| Crystal | Space group | Functional | Bulk modulus B_0 [GPa] |
|---|---|---|---|
| K2Ge2O3 | #199 | ML-r2SCAN meta-GGA | 32 |
| Sc3TeSe | #11 | ML-r2SCAN meta-GGA | 69 |